# Output of a DFT surrogate (not first-principles results)

Q: What does ML-r2SCAN meta-GGA give for NbSiCSb in P-3m1?
A: The absorption cross section per unit volume of a small sphere in water from 700 to 1350 nm is 4.7 μm²/μm³.

Task: estimate the ML-r2SCAN meta-GGA result for MgTi4AlN2 in P-6m2.
Answer: absorption cross section per unit volume of a small sphere in water from 700 to 1350 nm 5.8 μm²/μm³

Task: estimate the ML-r2SCAN meta-GGA result for Tb3Ir2Sn3 in I4/mmm.
Answer: absorption cross section per unit volume of a small sphere in water from 700 to 1350 nm 5.7 μm²/μm³

Q: What does ML-r2SCAN meta-GGA give for LaIrAs in P-62m?
A: The absorption cross section per unit volume of a small sphere in water from 700 to 1350 nm is 4.5 μm²/μm³.

Q: What does ML-r2SCAN meta-GGA give for Mg2Zn3Ga2 in C2/m?
A: The absorption cross section per unit volume of a small sphere in water from 700 to 1350 nm is 2.9 μm²/μm³.

Task: estimate the ML-r2SCAN meta-GGA result for Y2Ga2RuSi in Amm2.
Answer: absorption cross section per unit volume of a small sphere in water from 700 to 1350 nm 5.2 μm²/μm³

Q: What does ML-r2SCAN meta-GGA give for Sc3PtGa2Al3 in P-62m?
A: The absorption cross section per unit volume of a small sphere in water from 700 to 1350 nm is 4.0 μm²/μm³.

Task: estimate the ML-r2SCAN meta-GGA result for Ti5Ni2Sn4SbP3 in Immm.
Answer: absorption cross section per unit volume of a small sphere in water from 700 to 1350 nm 5.1 μm²/μm³